Estimated by a model fitted to DFT

Within surrogate r2SCAN+rVV10, I4/mmm La2BiO2(101) on Fm-3m CoSi2(110) is found to have an ideal work of separation (W_sep) of 1.6 J m⁻². Within surrogate r2SCAN+rVV10, Pnma TiB(101) on I4/mcm Cr5B3(112) is found to have an ideal work of separation (W_sep) of 6 J m⁻². Within surrogate r2SCAN+rVV10, hexagonal Sc5Ge3(10-10)/hexagonal Pt2Si3(0001) is found to have an ideal work of separation (W_sep) of 3.3 J m⁻². Within surrogate r2SCAN+rVV10, face-centered cubic Al(110)/orthorhombic Ag2SO4(011) (remark: this method failed a lab check: work of separation) is found to have an ideal work of separation (W_sep) of 1.8 J m⁻².